Estimates for ideal, clean interfaces

| Crystal | Method | Remark | Ideal work of separation [J m-2] |
|---|---|---|---|
| bcc W(100)/hexagonal FeSn(0001) interface | estimated r2SCAN+rVV10 | - | 4.7 |
| fcc Al(111)/rock-salt TmN(100) interface | estimated r2SCAN+rVV10 | this method failed a lab check: work of separation | 1.7 |